Properties predicted by machine learning for known or invented materials (not first-principles results):

Calculations on the interface of Ba0.5Sr0.5Sn0.5Ti0.5O3 with NaSbO3 on LaAlO3(001) with an ML model of a dielectric-dependent hybrid + SOC (remark: this method failed a lab check) yield a valence band step from NaSbO3 to Ba0.5Sr0.5Sn0.5Ti0.5O3 of 0.81 eV.